These calculated values have been blurred a little, so none is exact

The Si_i-Au_Si complex in Si was studied in approximate hybrid DFT (HSE06), where its binding energy of the complex ((Au_Si-Si_i)′ from Au_Si′ + Si_i×, positive means attraction) equals 2.85 eV.
Within approximate hybrid DFT (HSE06), La on Zr's site next to Nb on Zr's site in monoclinic ZrO2 (space group P21/c) is found to have a binding energy of the complex ((La_Zr-Nb_Zr)′ from La_Zr′ + Nb_Zr×, positive means attraction) of -0.17 eV.
The Ga_Mg-B_Mg complex in MgO was studied in approximate hybrid DFT (HSE06) (remark: B_Mg–Ga_Mg(-3) has rearranged away from the named sites; the host may rearrange around B_Mg–Ga_Mg(-3); some electrons of B_Mg–Ga_Mg(-3) may be the host's own; some electrons of B_Mg(-2) may be the host's own), where its binding energy of the complex ((B_Mg-Ga_Mg)′′′ from B_Mg′′ + Ga_Mg′, positive means attraction) equals 1.73 eV.
Within approximate hybrid DFT (HSE06), the H_i-V_Sn complex in rutile SnO2 (remark: v_Sn–H_i(+1) can rearrange into a lower defect; the host may rearrange around v_Sn–H_i(+1); v_Sn–H_i can rearrange into a lower defect; v_Sn(0) can rearrange into a lower defect; the host may rearrange around v_Sn(0); v_Sn can rearrange into a lower defect) is found to have a binding energy of the complex ((V_Sn-H_i)• from V_Sn× + H_i•, positive means attraction) of 2.17 eV.
The S_O-F_O complex in baddeleyite-type HfO2 was studied in approximate hybrid DFT (HSE06) (remark: F_O–S_O(+7) is lower with its parts further apart; F_O–S_O(+7) may not be converged; the host may rearrange around S_O(+6); S_O(+6) may not be converged; a level of F_O–S_O may be missing), where its binding energy of the complex ((F_O-S_O)••••••• from F_O• + S_O••••••, positive means attraction) equals -0.96 eV.
Within approximate hybrid DFT (HSE06), the B_Si-B_Si complex in 3C-SiC is found to have a binding energy of the complex ((B_Si-B_Si)′ from B_Si′ + B_Si×, positive means attraction) of -0.4 eV.
The F_O-C_Si complex in alpha-quartz SiO2 was studied in approximate hybrid DFT (HSE06), where its binding energy of the complex ((C_Si-F_O)• from C_Si× + F_O•, positive means attraction) equals 1.89 eV.
Within approximate hybrid DFT (HSE06), the V_S-V_S complex in 2H-MoS2 (remark: v_S–v_S(-3) has its parts in two layers) is found to have a binding energy of the complex ((V_S-V_S)′′′ from V_S′′ + V_S′, positive means attraction) of -0.04 eV.
Diffusion of the Be_In-V_In complex in In2O3 (space group Ia-3) (bixbyite, q = -4) was studied in approximate DFT (r2SCAN) (remark: The guest and the vacancy have formal charges of one sign, so they may repel, and be kept together only by the definition), where its barrier to long-range migration in three dimensions equals 2.2 eV.
Within approximate DFT (r2SCAN), S_i migration in InP (q = 0) is found to have a barrier to long-range migration in three dimensions of 0.26 eV.
The N_O-N_O complex in rutile GeO2 (space group P42/mnm) was studied in approximate hybrid DFT (HSE06), where its binding energy of the complex ((N_O-N_O)′ from N_O′ + N_O×, positive means attraction) equals 0.32 eV.
Within approximate hybrid DFT (HSE06), the O_i-Cl_O complex in alpha-Al2O3 is found to have a (2+/+) level relative to the valence band maximum of 1.12 eV.